* FSbS (Pnma), neutral F vacancy defect, at the F-rich extreme: ML-DFT (r2SCAN) defect formation enthalpy ΔH_f 4.13 eV
* TlHoTe2 (R-3m), (11-26) surface: ML-r2SCAN+rVV10 (remark: 4f levels left out) ionisation energy 4.66 eV
* amorphous zirconium-tungsten-tantalum-nitrogen (55 at.% Zr, 8 at.% W, 5 at.% Ta and 32 at.% N): ML-DFT (r2SCAN) (remark: a learned potential made the glass) energy of formation from the elements -0.92 eV/atom
* V₅Cu₄Pd (P6̄m2): ML-DFT (r2SCAN) estimated band gap 0.00 eV
* Cs2(N3)Br (P4/mbm): ML-r2SCAN+rVV10 electron effective mass m* 0.74 m_0
* Hf₂ScCr₆Re₂C₅ (P4mm): ML-DFT (r2SCAN) formation energy -0.28 eV/atom
* Pm-3m NiAl(110) on P-3m1 MgO2H2(0001): ML-r2SCAN+rVV10 with HSE06 band edges (remark: this method failed a lab check) n-SBH 5.11 eV
* AcAl₂GeBO₈ (P3̄m1): ML-hybrid DFT (HSE06) electronic dielectric constant 3.05
* Mg₅Pd₃ (001) (I4/mcm): ML-DFT (r2SCAN) surface formation energy 1.05 J/m^2
* Ba3Mn6BiTe7O7 (P-3m1): ML-DFT (r2SCAN) modulus of rigidity 20.2 GPa
* Hg₀.₁₂₅Cd₀.₁₂₅Mg₀.₇₅Te/CdTe heterostructure, coherently strained to (110)-oriented GaSb: ML-HSE06 + SOC (remark: this method failed a lab check) conduction band offset (second layer relative to the first layer) -0.41 eV
* C2/c YNbO4(22-1) on P-421m AgYTe2(001), fit 2: ML-r2SCAN+rVV10 (remark: this method failed a lab check) ideal work of separation (W_sep) 0.86 J/m^2
* R-3m RbTmS2(10-14) on I41/amd LuPO4(110): ML-r2SCAN+rVV10 (remark: this method failed a lab check) ideal work of separation (W_sep) 0.61 J/m^2
* Sr₃Se₂S (110) (Immm), from the bulk band edges: ML-hybrid DFT (HSE06) ionisation energy 5.11 eV
* HfOsGe (P6̄2m): ML-DFT (r2SCAN) estimated band gap 0.00 eV
* Sc₂O₃/GaP heterojunction: ML-r2SCAN with hybrid band edges (remark: a learned potential made the glass; this method failed a lab check) conduction band offset (CBO, the insulator relative to the semiconductor) 1.32 eV
* Ca₁₆Sc₇MoBi₁₆ (P1): ML-r2SCAN+rVV10 bulk modulus K 40.8 GPa
* monolayer WSe2 on Ag(110): ML-r2SCAN+rVV10 rigid work of separation 0.69 J/m^2
* Hf₂Be₃Mn (0001) (P6₃/mmc): ML-DFT (r2SCAN) surface formation energy 2.30 J/m^2
* ML PdSe₂ in contact with TiN(100): ML-r2SCAN+rVV10 with HSE06 band edges (remark: this method failed a lab check) n-SBH 0.66 eV
* Hf₃Zr₂Cr₅Pd₅O₃₀ (P4₂nm), T/K = 300: ML-DFT (r2SCAN) phonon thermal conductivity of the isotopically pure crystal 5.8 W/(m K)
* SbGaHf (116) (I4₁/amd): ML-DFT (r2SCAN) surface formation energy 0.99 J/m^2
* MgZn₂CdAg₂Te₃Se₃ (P1̄): ML-r2SCAN+rVV10 estimated band gap 0.23 eV
* Ra₄ZrRu₃O₁₂ (R3̄m): ML-DFT (r2SCAN) electron effective mass m* 6.7 m_0
* Sr3NiIn3Ge2 (P-62m): ML-DFT (r2SCAN) bulk modulus K 50.6 GPa
* Y₇Fe₉Cu₁₁SiNi₃ (100) (Amm2): ML-DFT (r2SCAN) electron work function 3.55 eV
* NiIrCuGa (F4̄3m), iridium–nickel anti-site defect pair, charge: 0: ML-DFT (r2SCAN) formation energy of a pair of neighbouring anti-site defects -0.08 eV
* Sn(100) on La-ended La2SiO5(010) (X1 oxyorthosilicate structure): ML-r2SCAN+rVV10 (remark: this method failed a lab check) separation work 0.60 J/m^2
* B₂O₃ (R3̄): ML-r2SCAN+rVV10 estimated band gap 6.78 eV
* cubic pyrochlore Ca₂Ta₂O₇, As interstitial defect: an ML model of the study of a defect (r2SCAN, against HSE06's band edges, with one trapped carrier's self-interaction removed) (remark: further charges may be stable) mid-gap defect formation energy in the most favourable chemical-potential limit 4.40 eV
* Nb8V2Mo (C2/m): ML-DFT (r2SCAN) bare plasma frequency ω_pl 3.96 eV
* a-SiO₂/(Ac,Ge)O_x/a-HfO₂ (Ac:Ge = 75:25 in the interlayer): ML-DFT (r2SCAN) (remark: a learned potential made the glass; this method failed a lab check; the HfO2 is largely crystalline) gate threshold voltage shift -0.531 V